monoclinic Li3NbAlO13 (Pc, no. 7) / ML-r2SCAN, quasi-harmonic to first order / mean linear thermal expansion at 300 K by r2SCAN 23.1 10⁻⁶/K